{"formula": "1L bismuth oxyiodide on a platinum (100) electrode", "xc": "ML-r2SCAN+rVV10", "unrelaxed work of adhesion [J m-2]": 0.97}
{"formula": "LaSn intermetallic", "sg": "Pnma, No. 62", "case": "(410)-oriented surface", "xc": "ML-RPBE", "adsorption energy of atomic nitrogen at the GGA-RPBE level [eV]": -1.12}
{"formula": "OTh3C4(131) slab", "sg": "Fmm2, No. 42", "xc": "ML-r2SCAN+rVV10", "E_surf [J m-2]": 1.46}
{"formula": "interface of β-AlxIn1−xGaO3 (x = 0.5) with β-(AlxGa1−x)2O3 (x = 0.25), (010) orientation, at the in-plane lattice constant of β-Al0.25In0.5Ga1.25O3", "xc": "an ML model of a dielectric-dependent hybrid with spin–orbit coupling", "remark": "this method failed a lab check", "conduction band offset of β-Al0.5Ga1.5O3 with respect to β-Al0.5In0.5GaO3 [eV]": 0.40}
{"formula": "amorphous Si55Ba38Fe7 oxide", "xc": "ML-r2SCAN with HSE06's shift", "remark": "a learned potential made the glass; this method failed a lab check", "estimated Tauc gap [eV]": 5.24}
{"formula": "Mg4ZnS5", "sg": "I4/m", "xc": "ML-HSE06", "estimated bandgap [eV]": 3.06}
{"formula": "F-43m gallium nitride (110)/Fm-3m strontium oxide (100) junction", "xc": "ML-r2SCAN+rVV10 with HSE06 band edges", "valence band offset of GaN with respect to SrO [eV]": 0.77}
{"formula": "non-crystalline Te-S-La (28 at.% S and 25 at.% La, balance Te)", "xc": "ML-r2SCAN with HSE06's shift", "remark": "a learned potential made the glass; this method failed a lab check", "estimated Tauc gap [eV]": 1.30}
{"formula": "Rh9Ir2Pt intermetallic", "sg": "P4/mmm, No. 123", "xc": "ML-r2SCAN", "formation energy [eV/atom]": 0.00}
{"formula": "Sr2GdO4", "sg": "Pbam", "xc": "ML-r2SCAN", "K0 [GPa]": 98}
{"formula": "In6Au5 intermetallic", "sg": "C2/c, No. 15", "case": "indium interstitial migration, path: the easiest", "xc": "ML-r2SCAN on a learned potential's paths", "migration energy barrier [eV]": 0.32}
{"formula": "Ni3W on amorphous ZrO2", "xc": "ML-r2SCAN", "remark": "a learned potential made the glass", "unrelaxed W_sep [J m-2]": 2.05}
{"formula": "interface of Al0.9375Ga0.0625As0.8125P0.1875 with tin, (001) orientation, at the in-plane lattice constant of In0.1875Al0.8125P", "xc": "ML-HSE06 with spin–orbit coupling", "remark": "this method failed a lab check", "valence band offset of Al0.9375Ga0.0625As0.8125P0.1875 with respect to Sn [eV]": -1.43}
{"formula": "film of iron on amorphous hafnium oxide, with 7 interfacial O atoms per nm²", "xc": "ML-r2SCAN", "remark": "a learned potential made the glass", "unrelaxed W_sep [J m-2]": 2.75}
{"formula": "interface of In0.4375Ga0.5625As0.1875Sb0.8125 with Al0.125Ga0.875As0.375Sb0.625, (110) orientation, at the in-plane lattice constant of InAs", "xc": "ML-HSE06 with spin–orbit coupling", "remark": "this method failed a lab check", "conduction band offset of Al0.125Ga0.875As0.375Sb0.625 with respect to In0.4375Ga0.5625As0.1875Sb0.8125 [eV]": -0.13}
{"formula": "Ti2Mo intermetallic", "sg": "Pbcn, No. 60", "xc": "ML-r2SCAN", "electrical resistivity at 300 K [μΩ cm]": 84}
{"formula": "Ta2NiAs", "sg": "P21/m", "xc": "ML-r2SCAN", "electrical resistivity at 300 K [μΩ cm]": 37.3}
{"formula": "interface of lead metagermanate with sodium antimonate, (001) orientation, at the in-plane lattice constant of La0.5Bi0.5AlO3", "xc": "an ML model of a dielectric-dependent hybrid with spin–orbit coupling", "remark": "this method failed a lab check", "conduction band offset of NaSbO3 with respect to PbGeO3 [eV]": 1.17}
{"formula": "vanadium platinum boride (V2Pt5B4)", "sg": "C2/m, No. 12", "case": "(001)-oriented surface", "xc": "ML-RPBE", "adsorption energy of atomic nitrogen at the GGA-RPBE level [eV]": 0.76}
{"formula": "CsSrLaSi3O9", "sg": "P-1, No. 2", "xc": "ML-r2SCAN", "low-frequency dielectric constant": 9.1}
{"formula": "monolayer TiS3 on Ga(010)", "xc": "ML-r2SCAN+rVV10", "unrelaxed work of adhesion [J m-2]": 1.04}
{"formula": "LaAg2Bi2", "sg": "P21/m", "case": "neutral Bi vacancy, Bi-rich", "xc": "ML-r2SCAN+rVV10", "formation energy [eV]": 0.85}
{"formula": "Zr5Si4", "sg": "Pnma", "case": "(001) surface", "xc": "ML-r2SCAN", "E_surf [J m-2]": 1.97}
{"formula": "barium zinc plutonium oxide (Ba3ZnPu2O9)", "sg": "P-1, No. 2", "xc": "ML-G0W0 with spin-orbit coupling", "estimated bandgap [eV]": 2.70}
{"formula": "SnZrS3", "sg": "Pnma", "xc": "ML-r2SCAN", "remark": "without LO-TO splitting", "maximum zone-center phonon frequency (no LO-TO splitting) [cm-1]": 343}
{"formula": "Ti3MgCu4", "sg": "R-3m", "xc": "ML-r2SCAN", "shear modulus μ [GPa]": 51}
{"formula": "CrSiBOsW", "sg": "C2/m, No. 12", "xc": "ML-r2SCAN", "estimated bandgap [eV]": 0.00}
{"formula": "Tl2Se2S", "sg": "I41md, No. 109", "xc": "ML-r2SCAN+rVV10", "remark": "without LO-TO splitting", "maximum zone-center phonon frequency (no LO-TO splitting) [cm-1]": 359}
{"formula": "germanium (001) contacted by PtPb4", "xc": "ML-r2SCAN with HSE06 band edges", "remark": "this method failed a lab check", "n-type Schottky barrier height [eV]": 0.67}
{"formula": "Fm-3m zirconium nitride (100)/P-3m1 SrZn2As2 (0001)", "xc": "ML-r2SCAN+rVV10", "remark": "this method failed a lab check", "work per unit area to separate the interface into two free surfaces [J m-2]": 1.26}
{"formula": "Fm-3m lutetium monosulfide (100) on a Fm-3m magnesium oxide (100) substrate, lattice match 2", "xc": "ML-r2SCAN+rVV10 with HSE06 band edges", "remark": "this method failed a lab check", "n-type Schottky barrier height [eV]": 1.98}
{"formula": "amorphous Ba45Zr39P16 oxide", "xc": "ML-r2SCAN", "remark": "a learned potential made the glass", "DC dielectric constant": 14.5}